PtZrCuIn (space group P4mm) was studied in ML-r²SCAN, where its daylight through a 10 nm film equals 25.0 %.